A fitted model's guesses for materials that may not exist

Fe2HfPd4P4 (space group C2/c) by ML-r2SCAN meta-GGA (remark: probably metallic, and in good metals electrons carry most of the heat) -> κ_min 0.98 W/mK
C10H9ClN4S (space group P-1) by ML-r2SCAN+rVV10 -> κ_min 0.811 W/mK
Ba₂VSbO₉ (space group P6₃22, hexagonal) by ML-r2SCAN meta-GGA -> κ_min 0.88 W/mK
Zr₄Ni₂N (space group Fd3̄m, cubic) by ML-r2SCAN meta-GGA (remark: probably metallic, and in good metals electrons carry most of the heat) -> κ_min 1.07 W/mK
KHoS₂ (space group Pm, monoclinic) by ML-r2SCAN+rVV10 -> κ_min 0.634 W/mK
Si2Rh3Mg (space group P-3m1) by ML-r2SCAN meta-GGA (remark: probably metallic, and in good metals electrons carry most of the heat) -> κ_min 1.17 W/mK
La₅RhZn₄ (space group P4/mmm, tetragonal) by ML-r2SCAN meta-GGA (remark: probably metallic, and in good metals electrons carry most of the heat) -> κ_min 0.442 W/mK
CrPd₃Al₂ (space group P4/mmm, tetragonal) by ML-r2SCAN meta-GGA (remark: probably metallic, and in good metals electrons carry most of the heat) -> κ_min 0.97 W/mK
Ba₂MgBiSb (space group Cmc2₁, orthorhombic) by ML-r2SCAN+rVV10 -> κ_min 0.327 W/mK
Hf2Pt2Pd2InAl (space group P-4m2) by ML-r2SCAN meta-GGA (remark: probably metallic, and in good metals electrons carry most of the heat) -> κ_min 0.600 W/mK
CuAlSn₂ (space group C2, monoclinic) by ML-r2SCAN meta-GGA (remark: probably metallic, and in good metals electrons carry most of the heat) -> κ_min 0.628 W/mK
AuV₂S₂ (space group P2₁/m, monoclinic) by ML-r2SCAN+rVV10 (remark: probably metallic, and in good metals electrons carry most of the heat) -> κ_min 0.759 W/mK
SrMg₃Cu₃Pt₂Rh₃ (space group Pmm2, orthorhombic) by ML-r2SCAN meta-GGA (remark: probably metallic, and in good metals electrons carry most of the heat) -> κ_min 0.780 W/mK
MgCl5 (space group C2/m) by ML-r2SCAN+rVV10 -> κ_min 0.456 W/mK
BaCa₂Hf₂O₇ (space group P1̄, triclinic) by ML-r2SCAN meta-GGA -> κ_min 1.23 W/mK
LaScIn (space group P4/nmm) by ML-r2SCAN meta-GGA (remark: probably metallic, and in good metals electrons carry most of the heat) -> κ_min 0.444 W/mK
BiSc₄Te₃ (space group R3̄m, rhombohedral) by ML-r2SCAN+rVV10 (remark: probably metallic, and in good metals electrons carry most of the heat) -> κ_min 0.575 W/mK
CaTiRhAs₂ (space group I4̄m2, tetragonal) by ML-r2SCAN meta-GGA (remark: probably metallic, and in good metals electrons carry most of the heat) -> κ_min 0.623 W/mK
Sc₄TaAl₃Cr (space group R3m, rhombohedral) by ML-r2SCAN meta-GGA (remark: probably metallic, and in good metals electrons carry most of the heat) -> κ_min 0.96 W/mK
Ni₂Pt₂GeTa (space group P4mm, tetragonal) by ML-r2SCAN meta-GGA (remark: probably metallic, and in good metals electrons carry most of the heat) -> κ_min 0.808 W/mK
Sr2Zn3Si (space group Fmmm) by ML-r2SCAN meta-GGA (remark: probably metallic, and in good metals electrons carry most of the heat) -> κ_min 0.612 W/mK
La4InCuGe4 (space group Pmna) by ML-r2SCAN meta-GGA (remark: probably metallic, and in good metals electrons carry most of the heat) -> κ_min 0.584 W/mK
ScVZr₂ (space group P3̄m1, trigonal) by ML-r2SCAN meta-GGA (remark: probably metallic, and in good metals electrons carry most of the heat) -> κ_min 0.737 W/mK
Re₂Ni₂Si (space group P3̄m1, trigonal) by ML-r2SCAN meta-GGA (remark: probably metallic, and in good metals electrons carry most of the heat) -> κ_min 1.21 W/mK
Ba₂Cu₃O₆ (space group P2/m, monoclinic) by ML-r2SCAN meta-GGA (remark: probably metallic, and in good metals electrons carry most of the heat) -> κ_min 0.760 W/mK
Sc₃S₄ (space group P6₃/m, hexagonal) by ML-r2SCAN meta-GGA (remark: probably metallic, and in good metals electrons carry most of the heat) -> κ_min 0.97 W/mK
BaCoIrGe₂ (space group I4̄m2, tetragonal) by ML-r2SCAN meta-GGA (remark: probably metallic, and in good metals electrons carry most of the heat) -> κ_min 0.610 W/mK
YCu₆Ag₈F₂₇ (space group P1̄, triclinic) by ML-r2SCAN+U (remark: probably metallic, and in good metals electrons carry most of the heat) -> κ_min 0.86 W/mK
Pr(SeO₄)(OH) (space group P2₁/c, monoclinic) by ML-r2SCAN meta-GGA -> κ_min 1.01 W/mK
Zn₃Mn₂FeO₉ (space group P3̄m1, trigonal) by ML-r2SCAN+U -> κ_min 1.85 W/mK
Hf₆RhSn₂ (space group I4̄c2, tetragonal) by ML-r2SCAN meta-GGA (remark: probably metallic, and in good metals electrons carry most of the heat) -> κ_min 0.607 W/mK
Sc₂AlMoO₆ (space group R3, rhombohedral) by ML-r2SCAN meta-GGA -> κ_min 1.93 W/mK